Machine-learning estimates, not calculations

At the ML-estimated hybrid DFT (HSE06) level, a defect pair of a Ce interstitial and Cu at an interstitial site in cubic ceria (remark: shallow levels aren't counted) shows a transition level ε(5+/4+) measured from the VBM of 1.25 eV.
At the ML-estimated hybrid DFT (HSE06) level, a defect pair of Mn replacing In and a Ga interstitial in CuAu-I ordered In0.5Ga0.5As (space group P-4m2, #115) (ordered alloy) (remark: shallow levels aren't counted) shows a transition level ε(2+/0) measured from the VBM of 0.55 eV.
According to surrogate hybrid DFT (HSE06), N on O's site next to Sn on Zr's site in monoclinic ZrO2 (space group P21/c) (remark: shallow levels aren't counted) has a transition level ε(3+/2+) measured from the VBM of 1.7 eV.
At the ML-estimated hybrid DFT (HSE06) level, a defect pair of H at an interstitial site and vanadium at an interstitial site in diamond (carbon) (remark: shallow levels aren't counted) shows a transition level ε(2+/+) measured from the VBM of 0.7 eV.
At the surrogate hybrid DFT (HSE06) level, a defect pair of Sc replacing Ga and Ti replacing Ga in zinc-blende gallium phosphide (space group F-43m, #216) (remark: shallow levels aren't counted) shows a transition level ε(0/-) measured from the VBM of 1.92 eV.
At the estimated hybrid DFT (HSE06) level, a defect pair of Cl at an interstitial site and K at an interstitial site in hexagonal lanthanum oxide (space group P-3m1, #164) (remark: shallow levels aren't counted) shows a transition level ε(+/0) measured from the VBM of 2.48 eV.
At the ML-estimated hybrid DFT (HSE06) level, a defect pair of Re replacing Ga and Mn at an interstitial site in monoclinic gallium oxide (remark: shallow levels aren't counted) shows a transition level ε(3+/2+) measured from the VBM of 2.2 eV.
According to ML-predicted hybrid DFT (HSE06), a defect pair of Be replacing Ga and S replacing O in IGZO (InGaZnO4) (space group P2/m, #10) (ordered alloy) (remark: shallow levels aren't counted) has a transition level ε(4+/3+) measured from the VBM of 0.21 eV.
According to ML-hybrid DFT (HSE06), P on Si's site next to interstitial N in α-quartz SiO2 (space group P3221) (remark: shallow levels aren't counted) has a transition level ε(0/2-) measured from the VBM of 6.94 eV.
According to ML-hybrid DFT (HSE06), a defect pair of Be replacing Hf and In replacing Hf in m-hafnium oxide (remark: shallow levels aren't counted) has a transition level ε(+/0) measured from the VBM of 0.64 eV.
At the ML-estimated hybrid DFT (HSE06) level, a defect pair of Nb replacing Al and Y replacing Al in 2H-aluminum nitride (remark: shallow levels aren't counted) shows a transition level ε(-/2-) measured from the VBM of 5.52 eV.
According to estimated hybrid DFT (HSE06), interstitial Be next to interstitial O in 2H-WS2 (space group P63/mmc) (remark: shallow levels aren't counted) has a transition level ε(+/0) measured from the VBM of 0.06 eV.
At the ML-hybrid DFT (HSE06) level, Zr on Si's site next to interstitial N in diamond cubic Si (space group Fd-3m) (remark: shallow levels aren't counted) shows a transition level ε(+/0) measured from the VBM of 0.58 eV.
According to ML-predicted hybrid DFT (HSE06), a defect pair of B on the N site and P replacing N in hexagonal boron nitride (remark: shallow levels aren't counted) has a transition level ε(2+/+) measured from the VBM of 0.58 eV.
At the ML-predicted hybrid DFT (HSE06) level, Cu on Ga's site next to interstitial Ni in wurtzite GaN (space group P63mc) (remark: shallow levels aren't counted) shows a transition level ε(-/2-) measured from the VBM of 3.05 eV.
At the ML-predicted hybrid DFT (HSE06) level, a defect pair of F replacing Se and the W vacancy in 2H-tungsten diselenide (remark: shallow levels aren't counted) shows a transition level ε(0/-) measured from the VBM of 0.46 eV.
According to estimated hybrid DFT (HSE06), a defect pair of Cu replacing Zr and Ti replacing Hf in ordered Hf0.5Zr0.5O2 (space group Pc, #7) (ordered alloy) (remark: shallow levels aren't counted) has a transition level ε(-/2-) measured from the VBM of 1.79 eV.
At the estimated hybrid DFT (HSE06) level, a defect pair of a Bi substitutional and Co at an interstitial site in diamond-cubic germanium (space group Fd-3m, #227) (remark: shallow levels aren't counted) shows a transition level ε(2+/0) measured from the VBM of 0.63 eV.
According to estimated hybrid DFT (HSE06), a defect pair of Na replacing Zn and Si replacing O in wurtzite zinc oxide (remark: shallow levels aren't counted) has a transition level ε(+/0) measured from the VBM of 1.66 eV.
At the ML-hybrid DFT (HSE06) level, a defect pair of W replacing Zn and Li at an interstitial site in zinc-blende ZnSe (space group F-43m, #216) (remark: shallow levels aren't counted) shows a transition level ε(2+/+) measured from the VBM of 1.12 eV.
According to estimated hybrid DFT (HSE06), a defect pair of Ga replacing P and the In vacancy in zinc-blende indium phosphide (space group F-43m, #216) (remark: shallow levels aren't counted) has a transition level ε(2+/+) measured from the VBM of 0.28 eV.
According to ML-estimated hybrid DFT (HSE06), a defect pair of Ga replacing Be and H at an interstitial site in wurtzite beryllium oxide (remark: shallow levels aren't counted) has a transition level ε(2-/4-) measured from the VBM of 9.41 eV.
At the estimated hybrid DFT (HSE06) level, Ge on Si's site next to S on O's site in HfSiO4 (space group I41/amd) (remark: shallow levels aren't counted) shows a transition level ε(2+/0) measured from the VBM of 1.7 eV.
At the ML-predicted hybrid DFT (HSE06) level, Ti on Si's site next to interstitial Ni in 4H-SiC (space group P63mc) (remark: shallow levels aren't counted) shows a transition level ε(0/-) measured from the VBM of 2.76 eV.